Learned estimates of DFT results for known or invented materials (not calculations):

When non-crystalline Co69Si6Zr25 is calculated with ML-r2SCAN meta-GGA (remark: a learned potential made the glass), the mass density (ρ) is 7.94 g/cm³. When tetragonal Cu2CaGeS4 (#121) is calculated with ML-r2SCAN meta-GGA, the ΔEf is -0.85 eV/atom.